Estimates for ideal, clean interfaces

[estimated r²SCAN+rVV10] Pnma IrSi(010) on R-3m RbErO2(10-14) (remark: this method failed a lab check: work of separation): interface separation energy = 1.19 J/m^2
[estimated r²SCAN+rVV10] Pd(110) (Fm-3m) on a Cu2S(102) (P4_32_12) substrate (remark: this method failed a lab check: work of separation): interface separation energy = 2.46 J/m^2
[estimated r²SCAN+rVV10] Fm-3m ThO2(110) on Pnnm FeSe2(101): interface separation energy = 0.58 J/m^2
[estimated r²SCAN+rVV10] I4/mcm Ta2Ni(110) on I4/mcm CoSn2(101): interface separation energy = 3.54 J/m^2